Estimates for ideal, clean interfaces

Calculations on LaOS (110) on top of InSiTe$_3$ (0001) with ML-r2SCAN+rVV10 yield a work of separation of 0.5 J/m².

Calculations on Al (100) on top of NiB (111) with ML-r2SCAN+rVV10 yield a work of separation of 2.6 J/m².